## PbZr deposited on a-Al2O3
ML-r2SCAN results
remark: a learned potential made the glass
unrelaxed work of separation: 0.66 J m⁻²

## crystalline W3ZrN4 deposited on a-SiO2
ML-r2SCAN results
remark: a learned potential made the glass
unrelaxed work of separation: 0.74 J m⁻²

## crystalline Tl3Al on amorphous ZrO2 with 7 O/nm² between them
ML-r2SCAN results
remark: a learned potential made the glass
unrelaxed work of separation: 3.14 J m⁻²

## ZnPt on amorphous SiO2
ML-r2SCAN results
remark: a learned potential made the glass
unrelaxed work of separation: 0.41 J m⁻²

## LaTa deposited on a-HfO2, with 2 interfacial O atoms per nm²
ML-r2SCAN results
remark: a learned potential made the glass
unrelaxed work of separation: 3.19 J m⁻²

## Al3Pt deposited on a-SiO2
ML-r2SCAN results
remark: a learned potential made the glass
unrelaxed work of separation: 0.90 J m⁻²

## crystalline Ru3Mo deposited on a-Al2O3
ML-r2SCAN results
remark: a learned potential made the glass
unrelaxed work of separation: 1.77 J m⁻²

## largely disordered Be3Pt deposited on a-HfSiO4
ML-r2SCAN results
remark: a learned potential made the glass
unrelaxed work of separation: 2.37 J m⁻²

## crystalline Al deposited on a-SiO2
ML-r2SCAN results
remark: a learned potential made the glass
unrelaxed work of separation: 0.87 J m⁻²

## AlTa deposited on a-ZrO2
ML-r2SCAN results
remark: a learned potential made the glass
unrelaxed work of separation: 2.38 J m⁻²

## crystalline Mo3ScN4 deposited on a-HfSiO4
ML-r2SCAN results
remark: a learned potential made the glass
unrelaxed work of separation: 1.28 J m⁻²

## largely disordered W3Pt deposited on a-ZrO2, with 4.5 interfacial O atoms per nm²
ML-r2SCAN results
remark: a learned potential made the glass
unrelaxed work of separation: 3.36 J m⁻²

## largely disordered BeTa on amorphous Al2O3
ML-r2SCAN results
remark: a learned potential made the glass
unrelaxed work of separation: 3.56 J m⁻²

## AlLa deposited on a-HfO2
ML-r2SCAN results
remark: a learned potential made the glass
unrelaxed work of separation: 2.69 J m⁻²

## Al3Co deposited on a-Al2O3, with 4.5 interfacial O atoms per nm²
ML-r2SCAN results
remark: a learned potential made the glass
unrelaxed work of separation: 2.52 J m⁻²

## Mn3Pd deposited on a-ZrO2
ML-r2SCAN results
remark: a learned potential made the glass
unrelaxed work of separation: 1.92 J m⁻²